# Surrogate-model predictions for possibly hypothetical materials (not first-principles results)

1. Hf₂Ni₃P₃ (space group Pnma, #62), Hf interstitial migration, path: the easiest: ML-r2SCAN on a learned potential's paths barrier height for migration 1.5 eV
2. Ca₃BiI₃ (space group I4₁32, #214): ML-r2SCAN+rVV10 conduction-band effective mass 0.6 m0
3. ZnBeZr₂N₄ (space group I4̄, #82), substitutional Ni on the Zn site: ML-r2SCAN with HSE06 band edges (remark: further charges may be stable) (0/1−) thermodynamic transition level above the valence band edge 2.5 eV
4. ErZn₁₂ on top of CdS(0001̄): ML-r2SCAN with HSE06 band edges (remark: this method failed a lab check; 4f levels left out) n-type Schottky barrier height 0.2 eV
5. Ca₀.₅Sr₀.₅SnO₃/PbTiO₃ heterojunction on SrHf₀.₅Ge₀.₅O₃(001): an ML model of a dielectric-dependent hybrid with spin–orbit coupling (remark: this method failed a lab check) valence band step from PbTiO₃ to Sr₀.₅Ca₀.₅SnO₃ -1.9 eV
6. ScTaO₄ (scandium tantalate) (space group P2/c, #13), substitutional Cr on the Sc site: ML-r2SCAN with HSE06 band edges (remark: further charges may be stable) (0/1−) thermodynamic transition level above the valence band edge 4.8 eV
7. Ta4AlAs (space group I422): ML-DFT (r2SCAN) modulus of elasticity in shear 117 GPa
8. AsSi₇ (space group R3, #146): ML-hybrid DFT (HSE06) ΔEf 0.0 eV/atom
9. TiS₂Si (space group P4₂/mmc, #131), (1 1 2) slab: ML-DFT (r2SCAN) surface energy per unit area 0.4 J/m²
10. KNiPS₄ (space group P4₂/mnm, #136): ML-r2SCAN and r2SCAN+rVV10 static dielectric constant 5.7
11. InGaSe₃ (space group P3m1, #156): ML-r2SCAN and r2SCAN+rVV10 ε∞ 7.7
12. amorphous Ge31Si4S5Se55Te5: ML-hybrid DFT (HSE06) (remark: a learned potential made the glass) predicted band gap (tail states excluded) 2.1 eV